{"compound": "film of tetragonal HfH2 (112) on rhombohedral Sb2TeSe2 (0001)", "method": "ML-r²SCAN+rVV10", "remark": "this method failed a lab check", "ideal work of separation [J m-2]": 1.26}
{"compound": "film of cubic Fe3Al (100) on hexagonal ZnO (11-20)", "method": "ML-r²SCAN+rVV10", "remark": "this method failed a lab check", "ideal work of separation [J m-2]": 2.45}
{"compound": "P2/c YTaO4(001) on P63/mmc LiNbO2(0001)", "method": "ML-r²SCAN+rVV10", "remark": "this method failed a lab check", "ideal work of separation [J m-2]": 0.72}
{"compound": "film of rhombohedral PtCoO2 (0001) on tetragonal Cu2ZnSiTe4 (001)", "method": "ML-r²SCAN+rVV10", "remark": "this method failed a lab check", "ideal work of separation [J m-2]": 2.99}
{"compound": "film of trigonal Ge2Sb2Te5 (0001) on cubic Ba2MgWO6 (100)", "method": "ML-r²SCAN+rVV10", "remark": "this method failed a lab check", "ideal work of separation [J m-2]": 0.44}
{"compound": "film of orthorhombic PtGe (011) on tetragonal PbTiO3 (100)", "method": "ML-r²SCAN+rVV10", "remark": "this method failed a lab check", "ideal work of separation [J m-2]": 0.94}
{"compound": "P-6m2 NbN(10-10) on Pm-3m SrHg(111)", "method": "ML-r²SCAN+rVV10", "remark": "this method failed a lab check", "ideal work of separation [J m-2]": 1.53}
{"compound": "film of trigonal Rb2PtC2 (10-10) on cubic PbTe (100)", "method": "ML-r²SCAN+rVV10", "remark": "this method failed a lab check", "ideal work of separation [J m-2]": 0.30}
{"compound": "film of cubic Rb2O (110) on rhombohedral NaHF2 (11-20), lattice match 2", "method": "ML-r²SCAN+rVV10", "remark": "this method failed a lab check", "ideal work of separation [J m-2]": 0.66}
{"compound": "film of cubic NaCl (100) on orthorhombic Te2SO7 (010)", "method": "ML-r²SCAN+rVV10", "remark": "this method failed a lab check", "ideal work of separation [J m-2]": 0.13}
{"compound": "film of tetragonal SnF4 (001) on tetragonal HfO2 (001)", "method": "ML-r²SCAN+rVV10", "remark": "this method failed a lab check", "ideal work of separation [J m-2]": 0.61}
{"compound": "film of hexagonal SrIn2P2 (0001) on cubic GeTe (111)", "method": "ML-r²SCAN+rVV10", "remark": "this method failed a lab check", "ideal work of separation [J m-2]": 1.21}
{"compound": "film of monoclinic CuAl (001) on orthorhombic MoGe2 (001)", "method": "ML-r²SCAN+rVV10", "remark": "this method failed a lab check", "ideal work of separation [J m-2]": 3.08}
{"compound": "film of tetragonal Co2B (110) on hexagonal CuAlO2 (10-10)", "method": "ML-r²SCAN+rVV10", "remark": "this method failed a lab check", "ideal work of separation [J m-2]": 1.72}
{"compound": "film of cubic AuZn (110) on cubic Ge (100), lattice match 3", "method": "ML-r²SCAN+rVV10", "remark": "this method failed a lab check", "ideal work of separation [J m-2]": 1.79}
{"compound": "film of trigonal MgCl2 (0001) on trigonal CaMg2N2 (0001)", "method": "ML-r²SCAN+rVV10", "remark": "this method failed a lab check", "ideal work of separation [J m-2]": 0.22}